These calculated values have been blurred a little, so none is exact.

Estimated metastable transition level below conduction band (-3/-4) for the O<sub>i</sub>-O<sub>i</sub> associate in beta-silicon nitride (P6<sub>3</sub>/m) (remark: O_i–O_i(-4) may not be converged; O_i–O_i can rearrange into a lower defect) (approximate HSE06): 2.46 eV.
In the case of the Fe<sub>Ga</sub>-S<sub>O</sub> associate in β-gallium oxide (C2/m), the metastable transition level below conduction band (+3/+2) from approximate HSE06 is about 3.11 eV.
We report the approximate HSE06 metastable transition level below conduction band (-2/-3) for the C<sub>O</sub>-Ga<sub>Zr</sub> associate in baddeleyite (zirconia) as about 1.7 eV.
Approximate HSE06 puts the metastable transition level below conduction band (+1/0) for Ge on La's site next to Ge on La's site in hexagonal La2O3 (P-3m1) at about 2.9 eV.
At the approximate HSE06 level, the metastable transition level below conduction band (0/-1) for Sc on Zr's site next to Y on Zr's site in monoclinic ZrO2 (P21/c) (remark: the host may rearrange around Sc_Zr–Y_Zr(0)) is 3.46 eV.
What does approximate HSE06 give for the metastable transition level below conduction band (+2/+1) of the Sn<sub>Zn</sub>-H<sub>i</sub> associate in zinc oxide? 2.13 eV.
Approximate HSE06 | V<sub>Sb</sub> in gallium antimonide (remark: v_Sb can rearrange into a lower defect) | metastable transition level below conduction band (+1/0) | about 0.3 eV
According to approximate HSE06, the metastable transition level below conduction band (-1/-2) for the B<sub>Al</sub>-B<sub>Al</sub> associate in aluminum nitride (remark: some electrons of B_Al–B_Al(-2) may be the host's own) equals about 0.8 eV.
For the metastable transition level below conduction band (+2/+1) for N on Te's site next to P on Te's site in ZnTe (F-43m) (remark: the host may rearrange around N_Te–P_Te(+2); a lower state of N_Te–P_Te(+1) may be missing), the approximate HSE06 value is 1.24 eV.
Note that the approximate HSE06 metastable transition level below conduction band (+1/0) for the Mg<sub>Zn</sub>-V<sub>O</sub> associate in IGZO (P2/m, alloy in an ordered configuration) is about 0.4 eV.
Modelling the In<sub>Hf</sub>-Cu<sub>i</sub> associate in monoclinic hafnium oxide with approximate HSE06, one finds that the metastable transition level below conduction band (0/-1) is about 0.5 eV.
The metastable transition level below conduction band (+2/+1) that approximate HSE06 assigns to the H<sub>i</sub>-H<sub>i</sub> associate in 2H-tungsten diselenide (P6<sub>3</sub>/mmc) is 0.46 eV.
The approximate HSE06 data give the metastable transition level below conduction band (+1/0) for N on O's site next to interstitial H in HfO2 (Pca21) as 5.04 eV.
Note on the Si<sub>Hf</sub>-O<sub>i</sub> associate in hafnium oxide (Pca2<sub>1</sub>): metastable transition level below conduction band (0/-1) with approximate HSE06 is about 3.26 eV.
We consider the Sn<sub>In</sub>-O<sub>i</sub> associate in c-indium oxide, for which the approximate HSE06 metastable transition level below conduction band (0/-1) is 0.7 eV.
The table lists the approximate HSE06 metastable transition level below conduction band (+1/0) for the Si<sub>B</sub>-H<sub>i</sub> associate in h-boron nitride (P6<sub>3</sub>/mmc) as about 5.37 eV.
Our approximate HSE06 estimate of the metastable transition level below conduction band (+1/0) for Mg on Hf's site next to a vacancy of O in monoclinic HfO2 (P21/c) is about 5.1 eV.
